Estimates from a network trained on simulations for known or invented materials (not simulated directly).

Ba2NbF8 (Pnnn)
functional: ML-r2SCAN
m_h* (DOS): 22 m₀

C8H7KO2S (P2_1/c)
functional: ML-r²SCAN+rVV10
m_h* (DOS): 10 m₀

K2 O7 Si3 (C2/c)
functional: ML-r2SCAN
m_h* (DOS): 11 m₀

Cs1 H1 Na2 Te1 (P2_1)
functional: ML-r2SCAN
m_h* (DOS): 3.5 m₀

Cs2 F5 Zn1 (Pmm2)
functional: ML-r2SCAN
m_h* (DOS): 9 m₀

C2 Li2 O5 (P1)
functional: ML-r2SCAN
m_h* (DOS): 13 m₀

Ba1 Cl1 Cu1 O2 (Cmcm)
functional: ML-r2SCAN
m_h* (DOS): 6 m₀

Br4 H2 Mn8 Te2 (C2/c)
functional: ML-r²SCAN+rVV10
m_h* (DOS): 2.5 m₀